Surrogate-model predictions

- bixbyite In2O3, nearest-neighbor pair of a Cl_i interstitial and rhenium substituting for indium: surrogate HSE06 neutral binding energy 0.21 eV
- Ge-I, O_i interstitial beside Cl in place of one Ge atom: estimated HSE06 binding energy at E_F = mid-gap 0.81 eV
- hexagonal La2O3, nearest-neighbor pair of tantalum on the lanthanum site and aluminum on the lanthanum site: ML-HSE06 binding energy evaluated at mid-gap 0.43 eV
- α-CaF2, fluorine atom at an interstitial site next to interstitial nitrogen: ML-HSE06 E_B (neutral) 2.79 eV
- ZnTe (F-43m), Nb substituting Zn and migrating via a Zn vacancy, q = -2, zinc-blende: ML-r2SCAN migration energy 1.6 eV
- 4H-SiC, La in interstitial configuration carrying total charge +1: estimated r2SCAN migration barrier 2.3 eV
- baddeleyite-type HfO2, vacancy of Hf next to interstitial O: ML-estimated HSE06 (remark: shallow levels aren't counted) ε(+1/0) referenced to the valence band edge 1.06 eV
- zinc-blende GaSb (F-43m), arsenic at a gallium site next to fluorine in place of one antimony atom: ML-HSE06 energy lowering upon pairing, As_Ga(+1) + F_Sb(+1) → As_Ga–F_Sb(+2) 1.09 eV
- zinc-blende GaAs, Ge_Ga-Sn_Ga complex: ML-HSE06 binding energy for all-neutral constituents -0.28 eV
- Co (P63/mmc), Ba_Co–V_Co complex, hcp: ML-r2SCAN migration barrier 1.56 eV
- α-Al2O3, Ge_Al-Li_Al complex: estimated HSE06 binding energy (positive if they attract) (Ge_Al(-1) + Li_Al(-2) → Ge_Al–Li_Al(-3)) -0.65 eV
- diamond, Ga on C's site next to interstitial F: ML-estimated HSE06 (remark: shallow levels aren't counted) 0/-1 level, VBM-referenced 1.61 eV